# Predictions of a model fitted to DFT for possibly hypothetical materials

Na₂VO₈Ta₂(100) slab (P2₁/c), from the bulk band edges
functional: ML-HSE
electron affinity: 3.18 eV